Estimates for ideal, clean interfaces

P6222 NbSi2(0001) on Pm-3m BaMoO3(110)
functional: estimated r2SCAN+rVV10
work of separation W$_{sep}$: 1.69 J/m²

SrPd$_{5}$(10$\bar{1}$0) [P6/mmm] deposited on ZrMo$_{2}$(100) [Fd$\bar{3}$m]
functional: estimated r2SCAN+rVV10
work of separation W$_{sep}$: 4.82 J/m²

zirconium carbide (100) [Fm$\bar{3}$m] deposited on platinum(111) [Fm$\bar{3}$m]
functional: estimated r2SCAN+rVV10
work of separation W$_{sep}$: 3.56 J/m²

PdCoO$_{2}$(01$\bar{1}$2) [R$\bar{3}$m] deposited on tungsten carbide (10$\bar{1}$1) [P$\bar{6}$m2]
functional: estimated r2SCAN+rVV10
work of separation W$_{sep}$: 3.19 J/m²